Formula	Symmetry	Method	Total infrared intensity [km/mol]
monoclinic Ca₃Ga₂Mn₄O₁₄	C2	ML-DFT-r2SCAN	18802
monoclinic Cs₂C₂O₄	P2₁/c	ML-DFT-r2SCAN	3035
Li2BeIrO4	Pc	ML-DFT-r2SCAN	5774
monoclinic MgTi₁₂O₂₆	Cm	ML-r2SCAN+U and HSE06	48618
orthorhombic Zn₃As₂O₆	Pbam	ML-DFT-r2SCAN	5404
triclinic Sc₂Si₂O₇	P1̄	ML-DFT-r2SCAN	10782
rhombohedral Li₇SbO₆	R3	ML-DFT-r2SCAN	7378
monoclinic Be₃GeAsN₅	Cm	ML-DFT-r2SCAN	10133
monoclinic Sr₂ScInO₄	C2/m	ML-DFT-r2SCAN	6469
orthorhombic CdMn₃O₆	Cmmm	ML-DFT-r2SCAN	8801
orthorhombic BaMgSe₂	Pnma	ML-r2SCAN+rVV10 and r2SCAN	1118
monoclinic Ra₂Sn₃O₈	C2/m	ML-DFT-r2SCAN	8102
Cs4SnO4	P-1	ML-DFT-r2SCAN	3475
monoclinic Y(TeO₄)F	C2/m	ML-DFT-r2SCAN	3790
CdTe2O5	C2/c	ML-DFT-r2SCAN	6060
monoclinic Na₂P₂S₆	P2₁/m	ML-DFT-r2SCAN	1927
monoclinic GdLa₃O₆	C2	ML-r2SCAN and HSE06	9235
orthorhombic Na₄InMoO₄F₅	Pmc2₁	ML-r2SCAN+rVV10 and r2SCAN	5358
monoclinic Ba₅Ta₂Te₉(Te₂)	C2/c	ML-DFT-r2SCAN	2533
trigonal AgZn₂LuS₄	P3m1	ML-DFT-r2SCAN	2572
vacancy-ordered double perovskite Cs₂TeI₆	-	ML-r2SCAN+rVV10 and r2SCAN	787
La2O2(CN2)	P-3m1	ML-DFT-r2SCAN	8687
Sr7Br2F12	P-6	ML-DFT-r2SCAN	4389
orthorhombic Ba₄Sn₃O₁₀	Cmce	ML-r2SCAN+U and HSE06	11320